Rough figures, taken from calculations and perturbed at random

* monoclinic HfO2, nearest-neighbor pair of an extra, interstitial Li atom and N at an O site: approximate HSE06 position of the +2/0 level above the VBM 1.1 eV